Machine-learning estimates, not calculations

| crystal | functional | remark | work of separation W_sep [J m-2] |
|---|---|---|---|
| Hf(0001) on an YSi(010) (CrB type) substrate | surrogate r2SCAN+rVV10 | this method has passed no lab check, and failed one on pairs that react | 2.34 |
| Fm-3m ZrC(100) on P63/mmc InSe(0001) | surrogate r2SCAN+rVV10 | this method failed a lab check: work of separation | 0.52 |
| Pm-3m TiRe(110) deposited on C2/m Ga2O3(100) | surrogate r2SCAN+rVV10 | this method failed a lab check: work of separation | 1.56 |
| R32 Ni3Se2(10-11) on Fm-3m LaSe(100) | surrogate r2SCAN+rVV10 | - | 1.69 |